Estimated by a model fitted to DFT

formula  theory  remark  work of separation [J/m²]
Pa-3 CuS2(100) grown on P-4m2 Ga2AsP(100) [zincblende (110)]  surrogate r²SCAN+rVV10  this method failed a lab check: work of separation  0.7